Machine-learning estimates, not calculations

compound, theory, work of separation [J/m²]
I4/mmm Cs2HgO2(110)/Pmc2_1 AlGaN2(010) [wurtzite (10-10)] junction, ML-estimated r2SCAN+rVV10, 0.89